Machine-learning estimates, not calculations

With surrogate r2SCAN+rVV10, we obtain for Fd-3m LaNi2(100) on Pm-3m LaAlO3(110) (remark: this method failed a lab check: work of separation) a work per unit area to separate the interface into two free surfaces of 1.48 J/m2.
Calculations on copper(111) [Fm-3m] covered by trinickel phosphide (100) [I-4] with surrogate r2SCAN+rVV10 yield a work per unit area to separate the interface into two free surfaces of 3.14 J/m2.